ML-TASK predicts that InSiAsS in R3m has a predicted energy band gap of 1.62 eV.
ML-r²SCAN predicts that CoEuSi in P213 has a heat of formation of -0.48 eV/atom.